compound & space group & functional & result \\
\hline
intermetallic BaAlGa9Ir4 & P-31m & ML-DFT (r2SCAN) & intraband plasma frequency 3.91 eV \\
platinum copper gallium germanide PtCu3Ga3Ge2 & P-62m & ML-DFT (r2SCAN) & intraband plasma frequency 5.88 eV \\
intermetallic Zr3Sc3Pt5 & Cmme & ML-r2SCAN+rVV10, from the Fermi surface & ⟨ħω_p⟩ 2.91 eV \\
intermetallic Ni5RhAu2 & Immm & ML-DFT (r2SCAN) & intraband plasma frequency 5.18 eV \\